{"compound": "BeCdSn₂P₄", "space_group": "I4̄", "system": "Al_Be", "method": "ML-HSE06", "remark": "further charges may be stable", "transition level below conduction band (+1/0) [eV]": 0.01}
{"compound": "Sr₄Nb₂O₉", "space_group": "P6₃/m", "system": "Gd_Sr", "method": "ML-HSE06", "remark": "further charges may be stable; 4f levels left out", "transition level below conduction band (+1/0) [eV]": 1.03}
{"compound": "PtF₄", "space_group": "Fdd2", "system": "V_F", "method": "ML-DD-RSH-CAM", "remark": "further charges may be stable", "transition level below conduction band (+1/0) [eV]": 3.64}
{"compound": "ordered Sc₀.₂₅Ga₀.₇₅N", "space_group": "Cm", "system": "O_N", "method": "ML-r²SCAN with HSE06 band edges", "remark": "further charges may be stable", "transition level below conduction band (+1/0) [eV]": 0.04}
{"compound": "BaSe", "space_group": "Fm3̄m", "system": "Ru_Ba", "method": "ML-HSE06", "remark": "further charges may be stable", "transition level below conduction band (+1/0) [eV]": 1.75}
{"compound": "Ca3AlP3", "space_group": "Pnma", "system": "Co on Ca's site", "method": "ML-r²SCAN with HSE06 band edges", "remark": "further charges may be stable", "transition level below conduction band (+1/0) [eV]": 1.35}
{"compound": "Rb2LiAl3F12", "space_group": "R-3m", "system": "F vacancy", "method": "ML-DD-RSH-CAM", "remark": "further charges may be stable", "transition level below conduction band (+1/0) [eV]": 2.89}
{"compound": "Ge2TeSe", "space_group": "Pm", "system": "Ge-site Pr", "method": "ML-r²SCAN+rVV10 with HSE06 band edges", "remark": "further charges may be stable; 4f levels left out", "transition level below conduction band (+1/0) [eV]": 0.00}
{"compound": "Zn4O(AsO4)2", "space_group": "P21/c", "system": "interstitial H", "method": "ML-r²SCAN with HSE06 band edges", "remark": "further charges may be stable", "transition level below conduction band (+1/0) [eV]": 0.03}
{"compound": "BaMg₅Bi₄", "space_group": "P3̄m1", "system": "Nd_Ba", "method": "ML-r²SCAN+rVV10 with HSE06 band edges", "remark": "further charges may be stable; 4f levels left out", "transition level below conduction band (+1/0) [eV]": 0.00}
{"compound": "Cs2HfMg2Zn7S12", "space_group": "Fddd", "system": "cesium on the zinc site", "method": "ML-r²SCAN with HSE06 band edges", "remark": "further charges may be stable", "transition level below conduction band (+1/0) [eV]": 2.54}
{"compound": "Sr3GeO", "space_group": "Pm-3m", "system": "Gd on Sr's site", "method": "ML-r²SCAN with HSE06 band edges", "remark": "further charges may be stable; 4f levels left out", "transition level below conduction band (+1/0) [eV]": 0.00}
{"compound": "Tl₂HfSe₃", "space_group": "P2₁/m", "system": "Pb_Tl", "method": "ML-HSE06", "remark": "further charges may be stable", "transition level below conduction band (+1/0) [eV]": 0.02}
{"compound": "Cu₂GaAlTe₄", "space_group": "I4̄", "system": "Pd_Cu", "method": "ML-DD-RSH-CAM", "remark": "further charges may be stable", "transition level below conduction band (+1/0) [eV]": 1.53}
{"compound": "YSeF", "space_group": "P21/m", "system": "Mg on Y's site", "method": "ML-r²SCAN with HSE06 band edges", "remark": "further charges may be stable", "transition level below conduction band (+1/0) [eV]": 2.62}
{"compound": "SrCa2CdS4", "space_group": "Cmmm", "system": "S on Cd's site", "method": "ML-DD-RSH-CAM", "remark": "further charges may be stable", "transition level below conduction band (+1/0) [eV]": 2.73}
{"compound": "Sr2Mg3S5", "space_group": "R-3m", "system": "F on S's site", "method": "ML-r²SCAN with HSE06 band edges", "remark": "further charges may be stable", "transition level below conduction band (+1/0) [eV]": 0.08}
{"compound": "BeHg2S3", "space_group": "Cc", "system": "S on Be's site", "method": "ML-r²SCAN with HSE06 band edges", "remark": "further charges may be stable", "transition level below conduction band (+1/0) [eV]": 0.78}
{"compound": "WS₂", "space_group": "P6₃/mmc", "system": "O_S", "method": "ML-r²SCAN+rVV10 with HSE06 band edges", "remark": "further charges may be stable", "transition level below conduction band (+1/0) [eV]": 1.87}
{"compound": "Cd₇BeTe₈", "space_group": "F4̄3m", "system": "Te_Be", "method": "ML-DD-RSH-CAM", "remark": "further charges may be stable", "transition level below conduction band (+1/0) [eV]": 1.54}
{"compound": "CaIn₂P₂", "space_group": "P6₃/mmc", "system": "V_P", "method": "ML-DD-RSH-CAM", "remark": "further charges may be stable", "transition level below conduction band (+1/0) [eV]": 0.92}
{"compound": "SrGeSb2", "space_group": "I-42d", "system": "Sr on Sb's site", "method": "ML-r²SCAN+rVV10 with HSE06 band edges", "remark": "further charges may be stable", "transition level below conduction band (+1/0) [eV]": 0.28}
{"compound": "MgGeAsP", "space_group": "I2₁2₁2₁", "system": "V_Mg", "method": "ML-DD-RSH-CAM", "remark": "further charges may be stable", "transition level below conduction band (+1/0) [eV]": 1.52}
{"compound": "Li₈N₂Se", "space_group": "I4₁md", "system": "F_Se", "method": "ML-DD-RSH-CAM", "remark": "further charges may be stable", "transition level below conduction band (+1/0) [eV]": 1.55}
{"compound": "YMoN₃", "space_group": "P2₁/m", "system": "Hᵢ", "method": "ML-r²SCAN with HSE06 band edges", "remark": "further charges may be stable", "transition level below conduction band (+1/0) [eV]": 0.05}
{"compound": "Ba2MgGe2O7", "space_group": "P-421m", "system": "Mg on Ba's site", "method": "ML-r²SCAN with HSE06 band edges", "remark": "further charges may be stable", "transition level below conduction band (+1/0) [eV]": 4.51}
{"compound": "PbHfF₆", "space_group": "Cmme", "system": "Hfᵢ", "method": "ML-DD-RSH-CAM", "remark": "further charges may be stable", "transition level below conduction band (+1/0) [eV]": 1.97}
{"compound": "BaPd2S4", "space_group": "P21/m", "system": "Cl on S's site", "method": "ML-DD-RSH-CAM", "remark": "further charges may be stable", "transition level below conduction band (+1/0) [eV]": 1.27}
{"compound": "Zn₃TeS₂", "space_group": "Cc", "system": "Te_Zn", "method": "ML-HSE06", "remark": "further charges may be stable", "transition level below conduction band (+1/0) [eV]": 1.55}
{"compound": "C16F6O8Pb2", "space_group": "C2/m", "system": "F vacancy", "method": "ML-r²SCAN+rVV10 with HSE06 band edges", "remark": "further charges may be stable", "transition level below conduction band (+1/0) [eV]": 2.39}
{"compound": "Be2Sn2As3P", "space_group": "C2", "system": "Al on Be's site", "method": "ML-r²SCAN with HSE06 band edges", "remark": "further charges may be stable", "transition level below conduction band (+1/0) [eV]": 0.03}
{"compound": "SbPO₄", "space_group": "P1̄", "system": "Sb_O", "method": "ML-r²SCAN+rVV10 with HSE06 band edges", "remark": "further charges may be stable", "transition level below conduction band (+1/0) [eV]": 2.67}